Output of a DFT surrogate for known or invented materials (not first-principles results):

Crystal & Symmetry & Case & Theory & Remark & Result \\
\hline
C13H10Cl2O3S & #2 & T = 300 K & ML-r²SCAN & - & isotopically pure lattice thermal conductivity 1.34 W/(m K) \\
GeSi2Te5 & #14 & point defect Te_{Ge} & ML-r²SCAN with HSE06 band edges & further charges may be stable & transition level above valence band (+1/0) 0.34 eV \\